Estimated by a model fitted to DFT

Task: estimate the ML-r2SCAN+rVV10 result for LiPd (10-11)/rhombohedral Ga<sub>2</sub>O<sub>3</sub> (01-12) (remark: this method failed a lab check: work of separation).
Answer: ideal work of separation 1.98 J/m2